ML-DFT-r2SCAN predicts that Bi8Cu2S (space group #12) has an estimated band gap of 0.00 eV. ML-r2SCAN with hybrid band edges predicts that the a-Y0.7Si0.3O1.41N0.16/monolayer MoSe2 insulator-semiconductor interface (remark: a learned potential made the glass; this method failed a lab check) has an electron barrier of 2.82 eV.